C11H11CaPO7 (P-1) was studied in ML-r2SCAN+rVV10, where its elastic shear modulus equals 9.2 GPa.

Within ML-r2SCAN+rVV10, C12H9F2N3Pb (Cc, monoclinic) is found to have an elastic shear modulus of 6.2 GPa.

Within ML-r2SCAN, MgOsIr2 (Fm-3m) is found to have an elastic shear modulus of 125 GPa.

DyOsB4 (Pbam, orthorhombic) was studied in ML-r2SCAN, where its elastic shear modulus equals 196 GPa.

Within ML-r2SCAN, ScY4Ag (P4/mmm, tetragonal) is found to have an elastic shear modulus of 26.3 GPa.

B6C (R-3m, rhombohedral) was studied in ML-r2SCAN, where its elastic shear modulus equals 182 GPa.

VW2Al8 (Fm-3m, cubic) was studied in ML-r2SCAN, where its elastic shear modulus equals 91 GPa.

Within ML-r2SCAN+rVV10, BiPt7W4Se24 (P31m, trigonal) is found to have an elastic shear modulus of 22.2 GPa.